Estimates from a network trained on simulations for possibly hypothetical materials:

At the ML-DFT (r2SCAN) level, O4Se6Si5 in I-4 shows a hole mass of 4 m_e.
According to ML-DFT (r2SCAN), C2MoN6Ta2Ti8 in P2 has a shear modulus of 168 GPa.
At the ML model of the study of adsorption in HSE06 (starting from r2SCAN's structures) level, the (010) facet of Hg2K6Sc8Te17 in Pc shows an adsorption energy of H by HSE06 of 0.4 eV.
According to ML-r2SCAN+rVV10, BaPtSi in P213 (remark: without LO-TO splitting) has a highest zone-center phonon frequency of 360 cm-1.
According to ML-DFT (r2SCAN), Be4Bi2O17Sb2W in C2/m (temperature: 300) has a mean lattice thermal conductivity with one isotope of each element at 300 K by the Boltzmann equation in r2SCAN of 14 W/(m K).
At the ML-r2SCAN+rVV10, quasi-harmonic to first order level, CsGaIn2Na2Te6 in Cmcm shows a mean linear thermal expansion at 300 K by r2SCAN of 24 10⁻⁶/K.
At the ML-r2SCAN+rVV10 level, the (10-10) facet of Ag2HgIn2Te7Ti in P-31c (from the bulk band edges) shows an ionization energy of 5.1 eV.
According to ML-DFT (r2SCAN), a-SiO2/a-HfO2 (oxide layer: 50% Nb + 50% Y, 3.6×10¹⁴ cations/cm²) (remark: a learned potential made the glass; this method failed a lab check; the HfO2 is largely crystalline) has a threshold shift of -0.20 V.
At the ML-DFT (r2SCAN) level, Si10Y11 in I4/mmm shows a formation energy of -0.8 eV/atom.
According to ML-DFT (r2SCAN), Sr2Ta2O7 in P21/c has a mean electron effective mass of 1.1 m_e.
According to ML-hybrid DFT (HSE06), the (110) facet of CdMg2S5Zn2 in Cmc21 (from the bulk band edges) has an ionization energy of 6.9 eV.
At the ML-DD-RSH-CAM level, a strontium dopant on a sodium site (Sr(Na)) in Na6Se8SnW in F-43m (remark: further charges may be stable) shows a transition level above valence band (+1/0) of 2.4 eV.
According to ML-DFT (r2SCAN), TiIr3/boron arsenide (110) has an interface energy of 1.2 J/m².
According to ML-r2SCAN+rVV10, La3Sb2Tb3Te12 in P21212 has a static dielectric constant of 31.
At the ML model of a learned potential level, melt-quenched amorphous Al–Sb–Se (8 at.% Al, 4 at.% Sb and 88 at.% Se) shows a density of 4.1 g/cm³.
According to ML-hybrid DFT (HSE06), Al6O48SeSi16Tc in P1 has an estimated band gap of 3.0 eV.
At the ML-r2SCAN+rVV10 level, the (0001) surface of CrSeI in P-3m1 shows an ionization energy of 5.4 eV.
At the ML-DFT (r2SCAN) level, the (0001) surface of BaPtAs in P-6m2 shows a work function of 1.4 eV.
At the ML model of a dielectric-dependent hybrid+SOC level, Ba0.5Pb0.5Hf0.75Ti0.25O3/K0.5Ag0.5TaO3, pseudomorphic on BaHf0.25Ti0.75O3(001) (remark: this method failed a lab check) shows an electron barrier from the first layer into the second of -0.6 eV.
At the ML-hybrid DFT (HSE06) level, an arsenic dopant on a selenium site (As(Se)) in MoSeS (molybdenum sulfoselenide) in P63mc (remark: further charges may be stable) shows a transition level above valence band (+1/0) of 0.0 eV.
According to ML-DFT (r2SCAN), a Ga3Y/zirconia stack, interfacial oxygen 4.5 nm⁻² (remark: a learned potential made the glass; this method failed a lab check) has an effective work function of 3.8 eV.
At the ML-DFT (r2SCAN) level, Rb8Sc8Hg8Te21O3 in P-1 shows a static dielectric constant of 16.
According to ML-r2SCAN with HSE06 band edges, niobium nitride/4H-SiC (000-1) (remark: this method failed a lab check) has an electron barrier of 1.3 eV.
According to an ML model of a learned potential, amorphous Si79Ta21 oxide has a density of 3.2 g/cm³.